Machine-learning estimates for possibly hypothetical materials (not first-principles results)

With ML-HSE06, we obtain for Cd₄Hg₇PdS₄Te₈ (space group P1) a predicted band gap of 0.4 eV.

Calculations on the potassium zinc bromide K₃ZnBr₅ (space group Pc) with ML-HSE06 yield a predicted band gap of 5.0 eV.